At the ML-r2SCAN with HSE06 band edges level, Mg2Er on a Si(110) substrate (remark: this method failed a lab check; 4f levels left out) shows an electron barrier of 0.35 eV.

According to ML-HSE, an erbium-for-cadmium substitution in triclinic WCdV3Nb6O19 in P-1, #2 (remark: further charges may be stable; 4f levels left out) has a transition level above valence band (+1/0) of 1.13 eV.

At the ML-r²SCAN level, SiO2/HfO2 (amorphous, oxide dipole layer with Ac/Gd = 75/25) (remark: a learned potential made the glass; this method failed a lab check; the HfO2 is largely crystalline) shows a threshold shift of -0.579 V.

According to ML-r²SCAN, HfO2 with a largely disordered Zr3Tc metal gate (remark: a learned potential made the glass) has a unrelaxed work of separation of 3.82 J/m².

At the ML-r²SCAN level, the (0001) surface plane of trigonal AgCo3Fe3Mg in P3, #143 shows a surface energy of 1.04 J/m2.

At the ML-r²SCAN level, Tl6PoO6 in R-3 shows a bulk modulus of 23.5 GPa.

At the ML-r²SCAN level, the (111) surface plane of cubic Co3FeGe4 in Im-3m, #229 shows a work function of 4.63 eV.

According to ML-r2SCAN+rVV10, amorphous Ge25Te20Se55 (remark: a learned potential made the glass) has a density of 4.49 g/cm³.

At the ML-r²SCAN level, triclinic H6Zn6SbO24As5 in P1, #1 shows an electronic permittivity by r2SCAN of 3.03.

At the ML-r²SCAN level, ScAg on BeTe(001) shows an interface energy of -0.38 J/m².

According to ML-r2SCAN+rVV10 with HSE06 band edges, a sulfur-site vacancy in trigonal CuYTeS in P3m1, #156 (remark: further charges may be stable) has a transition level above valence band (0/-1) of 1.36 eV.

At the ML-r2SCAN with HSE06 band edges level, a bromine-for-selenium substitution in orthorhombic Ag3HfBa2B3Se10 in Pna2_1, #33 (remark: further charges may be stable) shows a transition level above valence band (0/-1) of 1.93 eV.

According to ML-r2SCAN+rVV10, the (101) surface plane of tetragonal BiIn2Se in I4_1/amd, #141 has a work function of 4.32 eV.

At the ML model of a learned potential level, amorphous 43.4Ta2O5·52.9SiO2·3.7La2O3 shows a density of 5.19 g/cm³.

According to ML-r²SCAN, monoclinic Na5Ca2InP4O16 in Cc, #9 has a hole mass of 15.2 m_e.

According to ML-r2SCAN+rVV10, I4/mcm Ta2B(001) on Fm-3m ZrC(100) (remark: this method failed a lab check) has a work of separation of 3.94 J/m².

According to ML-r2SCAN with HSE06 band edges, a strontium-for-cesium substitution in trigonal CsTa3O12Se2 in P-3m1, #164 (in the growth environment that most promotes this defect) (remark: further charges may be stable) has a formation energy with Fermi level in mid gap of 0.48 eV.

At the ML-r2SCAN+rVV10 level, PtMg2Ni in Cmcm shows a bulk modulus of 111 GPa.

According to ML-r2SCAN and r2SCAN+rVV10, triclinic CaCs2P2S6 in P-1, #2 has a static permittivity of 6.9.

According to ML-LDA, the (10-1) surface plane of monoclinic AuCa2Ge2 in C2/m, #12 has a work function of 3.41 eV.

According to ML-r²SCAN, the (210) surface plane of orthorhombic RhTiGe in Pnma, #62 has a work function of 4.55 eV.

According to ML-r2SCAN+rVV10, CsCl-type YAg(110) on an orthorhombic SrN6(011) substrate (remark: this method failed a lab check) has a work of separation of 1.48 J/m².

At the ML-r2SCAN+rVV10 level, P-4m2 AlInP2(100) [zincblende (110)] on P63/mmc Co(0001) (remark: this method failed a lab check) shows a work of separation of 2.61 J/m².

At the ML-r2SCAN+rVV10 level, a two-layer VTe3 slab (remark: this method failed a lab check) shows a work of separation of 0.378 J/m².